| compound | space group | functional | static dielectric constant |
|---|---|---|---|
| Pb<sub>3</sub>AsF<sub>3</sub> | P3m1 | ML-r2SCAN | 44 |